Compound & Symmetry & Functional & R at the reflectance dip [%] \\
\hline
Co5Pd & P4/mbm & ML-DFT (r2SCAN) & 59.4 \\
CuMgScZr & Amm2, orthorhombic & ML-DFT (r2SCAN) & 50.0 \\